Output of a DFT surrogate for real and hypothetical materials (not calculations).

With ML-r²SCAN+rVV10, we obtain for two-layer As₂S₃ (bulk space group 2) (remark: this method failed a lab check) a work of adhesion of 0.26 J/m².
With ML-r²SCAN+rVV10, we obtain for TaOF₃ (2L) (remark: this method failed a lab check) a work of adhesion of 0.39 J/m².
With ML-r²SCAN+rVV10, we obtain for PtI₂ (2L) (remark: this method failed a lab check) a work of adhesion of 0.31 J/m².
With ML-r²SCAN+rVV10, we obtain for Pt₂SbTe₂ (2L) (remark: this method failed a lab check) a work of adhesion of 0.56 J/m².
Calculations on HfGeTe₄ (2L) with ML-r²SCAN+rVV10 (remark: this method failed a lab check) yield a work of adhesion of 0.35 J/m².
Calculations on bilayer Nb3RhSe8 with ML-r²SCAN+rVV10 (remark: this method failed a lab check) yield a work of adhesion of 0.36 J/m².
Calculations on MgCl₂ (2L) with ML-r²SCAN+rVV10 (remark: this method failed a lab check) yield a work of adhesion of 0.17 J/m².
With ML-r²SCAN+rVV10, we obtain for bilayer TaMg2Te2 (remark: this method failed a lab check) a work of adhesion of 0.33 J/m².
Calculations on InSe (2L) with ML-r²SCAN+rVV10 (remark: this method failed a lab check) yield a work of adhesion of 0.24 J/m².
With ML-r²SCAN+rVV10, we obtain for WAg₂O₄ (2L) (remark: this method failed a lab check) a work of adhesion of 0.43 J/m².
Calculations on Sr₂Tl₂Se₅ (2L) with ML-r²SCAN+rVV10 (remark: this method failed a lab check) yield a work of adhesion of 0.31 J/m².
With ML-r²SCAN+rVV10, we obtain for Nb₂NiAs₂ (2L) (remark: this method failed a lab check) a work of adhesion of 0.42 J/m².
Calculations on SnPS₃ (2L) with ML-r²SCAN+rVV10 (remark: this method failed a lab check) yield a work of adhesion of 0.24 J/m².
With ML-r²SCAN+rVV10, we obtain for LaOI (2L) (remark: this method failed a lab check) a work of adhesion of 0.26 J/m².
With ML-r²SCAN+rVV10, we obtain for bilayer PtNBr (remark: this method failed a lab check) a work of adhesion of 0.28 J/m².
With ML-r²SCAN+rVV10, we obtain for NbTe₂ (2L) (remark: this method failed a lab check) a work of adhesion of 0.45 J/m².
Calculations on FePTe₄ (2L) with ML-r²SCAN+rVV10 (remark: this method failed a lab check) yield a work of adhesion of 0.33 J/m².
Calculations on bilayer SbHI with ML-r²SCAN+rVV10 (remark: this method failed a lab check) yield a work of adhesion of 0.23 J/m².
Calculations on TaNiTe₅ (2L) with ML-r²SCAN+rVV10 (remark: this method failed a lab check) yield a work of adhesion of 0.35 J/m².
With ML-r²SCAN+rVV10, we obtain for Pt₂PTe₂ (2L) (remark: this method failed a lab check) a work of adhesion of 0.40 J/m².
With ML-r²SCAN+rVV10, we obtain for ZrTeS (2L) (remark: this method failed a lab check) a work of adhesion of 0.28 J/m².
Calculations on Nb₃SCl₇ (2L) with ML-r²SCAN+rVV10 (remark: this method failed a lab check) yield a work of adhesion of 0.24 J/m².
With ML-r²SCAN+rVV10, we obtain for Ag₂ClF(H₂O) (2L) (remark: this method failed a lab check) a work of adhesion of 0.60 J/m².
With ML-r²SCAN+rVV10, we obtain for CuCl(OH) (2L) (remark: this method failed a lab check) a work of adhesion of 0.45 J/m².
With ML-r²SCAN+rVV10, we obtain for ZnAs₂S₄ (2L) (remark: this method failed a lab check) a work of adhesion of 0.34 J/m².
Calculations on bilayer ScCl(OH)2 with ML-r²SCAN+rVV10 (remark: this method failed a lab check) yield a work of adhesion of 0.63 J/m².
With ML-r²SCAN+rVV10, we obtain for TiBr₄ (2L) (remark: this method failed a lab check) a work of adhesion of 0.18 J/m².
Calculations on PCl₂ (2L) with ML-r²SCAN+rVV10 (remark: this method failed a lab check) yield a work of adhesion of 0.16 J/m².
With ML-r²SCAN+rVV10, we obtain for bilayer Nb3TeI7 (remark: this method failed a lab check) a work of adhesion of 0.26 J/m².
With ML-r²SCAN+rVV10, we obtain for Hf₃Se₂ (2L) (remark: this method failed a lab check) a work of adhesion of 0.50 J/m².
With ML-r²SCAN+rVV10, we obtain for bilayer ScTeBr (remark: this method failed a lab check) a work of adhesion of 0.22 J/m².
Calculations on PbO (2L) with ML-r²SCAN+rVV10 (remark: this method failed a lab check) yield a work of adhesion of 0.35 J/m².